W2CoNi5 (Amm2) | ML-r2SCAN | mean atomic volume: 11.6 Å^3/atom
hexagonal Al₅P₃ (P6₃/mcm) | ML-r2SCAN | mean atomic volume: 17.4 Å^3/atom